# Predictions of a model fitted to DFT for possibly hypothetical materials

[ML-r²SCAN] tetragonal TaPt₆Cu (100) surface [P4/mmm]: ΔE_F* (r2SCAN) = -1.05 eV
[ML-RPBE] orthorhombic LuAgSe₂ (112) surface [P2₁2₁2₁]: adsorption energy of OH calculated with the RPBE functional = 0.15 eV
[ML-RPBE] rhombohedral Ti₆Ru₇Be (213̄1) surface [R3̄]: adsorption energy of OH calculated with the RPBE functional = -1.40 eV
[ML-RPBE] AuGeBi [Fmm2], (110) surface: E_ad of S using RPBE = -0.17 eV
[ML-RPBE] monoclinic Mg₉Zr₉Nb₆Ni₈ (100) surface [C2/m]: E_ad of S using RPBE = -2.87 eV
[an ML model of the study of adsorption in HSE06+D4 (starting from r2SCAN's structures)] orthorhombic Gd₂Al₃Si₄ (100) surface [Cmce]: adsorption energy of hydrogen from HSE06 with the D4 dispersion correction = -0.52 eV
[an ML model of the study of adsorption in HSE06 (starting from r2SCAN's structures)] hexagonal Zr₅Ga₃O (101̄1) surface [P6₃/mcm]: adsorption energy E_ads of COOH calculated with the HSE06 hybrid functional = -2.83 eV
[an ML model of the study of adsorption in HSE06+D4 (starting from r2SCAN's structures)] CaC12 [P6/mmm], (11-21) surface: adsorption energy of hydrogen from HSE06 with the D4 dispersion correction = -0.94 eV
[an ML model of the study of adsorption in HSE06 (starting from r2SCAN's structures)] monoclinic BaNdInS₄ (101̄) surface [C2/m]: F adsorption energy (HSE06) = 0.56 eV
[ML-RPBE] TlV4Se5S3 [Cm], (201) surface: E_ad of H using RPBE = 0.03 eV
[an ML model of the study of adsorption in HSE06 (starting from r2SCAN's structures)] AgAuSn4 [I-4m2], (001) surface: O adsorption energy (HSE06) = 1.15 eV
[an ML model of the study of adsorption in HSE06+D4 (starting from r2SCAN's structures)] monoclinic GaSbTe₃ (101̄) surface [P2₁/m]: H₂O adsorption energy (HSE06+D4) = -0.36 eV
[an ML model of the study of adsorption in HSE06 (starting from r2SCAN's structures)] tetragonal MgSiP₂ (110) surface [I4̄2d]: adsorption energy E_ads of CO calculated with the HSE06 hybrid functional = -0.50 eV
[ML-RPBE] Ga3SeN2 [Immm], (011) surface: E_ad of H using RPBE = -0.23 eV
[ML-RPBE] hexagonal Ti₂AlP (101̄0) surface [P6₃/mmc]: E_ad of O using RPBE = -2.07 eV
[ML-RPBE] cubic Fe₂NbMn (211) surface [Fm3̄m]: E_ad of N using RPBE = -1.79 eV
[ML-RPBE] orthorhombic HfSe (101) surface [Pnma]: adsorption energy of OH calculated with the RPBE functional = -2.05 eV
[an ML model of the study of adsorption in HSE06+D4 (starting from r2SCAN's structures)] CuGa3As2P2 [P-4m2], (112) surface: adsorption energy of carbon from HSE06 with the D4 dispersion correction = 3.54 eV
[ML-RPBE] Sr3P2O8 [R-3m], (0001) surface: E_ad of O using RPBE = 2.98 eV
[ML-RPBE] orthorhombic TiPbO₄ (100) surface [Cmmm]: E_ad of Cl using RPBE = 0.66 eV
[ML-RPBE] tetragonal UMnPd₆ (201) surface [P4/mmm]: E_ad of S using RPBE = -1.71 eV
[ML-BEEF-vdW, on RPBE's structures] orthorhombic Ca₄Au₃In (010) surface [Pmmm]: BEEF-vdW adsorption energy of HCOO = -3.06 eV
[ML-r²SCAN] Mn3Ni [Pm-3m], (111) surface: r²SCAN adsorption energy of NH₃ = -0.96 eV
[ML-RPBE] rhombohedral Sr₆YGa(BO₃)₆ (112̄0) surface [R3̄]: adsorption energy of OH calculated with the RPBE functional = 1.00 eV